crystal; symmetry; case; theory; remark; result
MgSe2; C2/m; Br on Se's site; ML-r2SCAN+rVV10 with HSE06 band edges; further charges may be stable; E(0/1+) - E_VBM 0.6 eV
CaY2ThTe6; P-31m; Th–Y antisite pair, charge: 0; ML-r2SCAN+rVV10; -; formation energy of a pair of neighbouring anti-site defects 0.1 eV
Al0.8125Ga0.1875As/GaP0.0625Sb0.9375 heterojunction, pseudomorphic on GaAs(001); -; -; ML-HSE06 + SOC; this method failed a lab check; conduction band step from Al0.8125Ga0.1875As to GaP0.0625Sb0.9375 0.0 eV
Lu4Hf3TiO14; Pna21; evaluated at temperature T = 300 K; ML-r2SCAN meta-GGA; -; lattice thermal conductivity κl in the absence of isotopic disorder 2.1 W m⁻¹ K⁻¹
K5Te3; I4/m; -; ML-r2SCAN+rVV10; -; shear modulus 9 GPa
NaEuPS4; R-3m; -; ML-HSE06 hybrid DFT; -; estimated VBM–CBM gap 2.1 eV
amorphous Sn35Zn26In24W15 oxide; -; -; ML-r2SCAN+rVV10; a learned potential made the glass; modulus of elasticity 100 GPa
amorphous Si43Mg37La20 oxynitride with 40% N; -; -; ML-HSE06 hybrid DFT; a learned potential made the glass; estimated bandgap with tail states 3.9 eV
Ag(111) [Fm-3m]/Sm2O2Te(101) [I4/mmm] interface; -; -; ML-r2SCAN+rVV10 with HSE06 band edges; "this method failed a lab check; 4f levels left out"; barrier height ΦBn 1.3 eV
ScSn2 on AlGaSb2(110); -; -; ML-r2SCAN with HSE06 band edges; this method failed a lab check; barrier height ΦBn 0.3 eV
Tm(0001) [P63/mmc]/MoSe2(0001) [P63/mmc] interface; -; -; ML-r2SCAN+rVV10 with HSE06 band edges; "this method failed a lab check; 4f levels left out"; barrier height ΦBn 0.5 eV
ZnSe(110) [F-43m] on top of Cu6Sn5(110) [C2/c]; -; -; ML-r2SCAN+rVV10; this method failed a lab check; work of separation 0.9 J/m^2
crystalline Cr3Hf on amorphous ZrO2 with 2 O/nm² between them; -; -; ML-r2SCAN meta-GGA; a learned potential made the glass; unrelaxed Wad 4.1 J/m^2
CaSi(SbO4)2; C2/m; -; ML-r2SCAN meta-GGA; -; effective mass of a hole (m*h) 2.0 m0
non-crystalline SbTeS (atomic ratio Sb:Te:S = 23:55:22); -; -; ML-r2SCAN+rVV10; a learned potential made the glass; formation energy per atom 0.0 eV/atom
amorphous Pr0.6Si0.4O1.7 on GaN; -; -; ML-r2SCAN with hybrid band edges; "a learned potential made the glass; this method failed a lab check; 4f levels left out"; electron barrier height 2.4 eV